Ba2LuInSe5 in Cmc2_1 by ML-r²SCAN+rVV10 shifted to the HSE06 gap -> estimated absorption edge offset above E_g 0.12 eV
Se20Ga18Cr in P2_1/c by ML-r²SCAN+rVV10 shifted to the HSE06 gap -> estimated absorption edge offset above E_g 0.47 eV
Tl4HgSe3 in P4/ncc by ML-r²SCAN+rVV10 shifted to the HSE06 gap -> estimated absorption edge offset above E_g 0.59 eV
Ba3Li4Er2HgS10 in P2_1/c by ML-r²SCAN shifted to the HSE06 gap (remark: 4f levels left out) -> estimated absorption edge offset above E_g 0.22 eV
Y2SSe2 in Immm by ML-r²SCAN+rVV10 shifted to the HSE06 gap -> estimated absorption edge offset above E_g 0.78 eV
Na3ClBr2 in Immm by ML-r²SCAN+rVV10 shifted to the HSE06 gap -> estimated absorption edge offset above E_g 0.05 eV
BaAl2Br8 in C2/c by ML-r²SCAN+rVV10 shifted to the HSE06 gap -> estimated absorption edge offset above E_g 0.19 eV
C4H14MgCl4N2 in P2_1/c by ML-r²SCAN+rVV10 shifted to the HSE06 gap -> estimated absorption edge offset above E_g 0.16 eV
Sc3Pd(HoO3)4 in C2 by ML-r²SCAN shifted to the HSE06 gap (remark: 4f levels left out) -> estimated absorption edge offset above E_g 0.03 eV
ZnAl2Br8 in C2/m by ML-r²SCAN+rVV10 shifted to the HSE06 gap -> estimated absorption edge offset above E_g 0.17 eV
Mg2NiCl6 in C2/m by ML-r²SCAN+U shifted to the HSE06 gap -> estimated absorption edge offset above E_g 0.19 eV
RbB(CO3)2 in C2/c by ML-r²SCAN shifted to the HSE06 gap -> estimated absorption edge offset above E_g 0.46 eV